Output of a DFT surrogate (not calculations)

## LaPuZn2Sb2O2 in P4mm
ML-r2SCAN shifted to the HSE06 gap results
static index of refraction (electronic only): 3.34

## K2Sb4O11 in #12
ML-r2SCAN meta-GGA results
Debye temperature θ_D: 375 K

## Ru5MnZr6 in #71
ML-r2SCAN meta-GGA results
interband ε_2 at 1.5 eV: 27.2

## Ti2GeO2 in #176
ML-r2SCAN+U results
interband ε_2 at 3 eV: 9.7

## Ni5BaAs2 in #71
ML-r2SCAN meta-GGA results
spectral width of the indefinite-permittivity range: 0.000 eV

## CuGaTeSe in R3m
ML-r2SCAN+rVV10 results
DOS at the Fermi level: 0.190 per eV per atom

## Ba2ZrSi2O8 in P4bm
ML-HSE06 hybrid DFT results
estimated min. direct gap: 6.29 eV

## ZrCs2Te3O12 in #166
ML-r2SCAN + SOC results
magnitude of the conduction-band spin splitting: 0.0 meV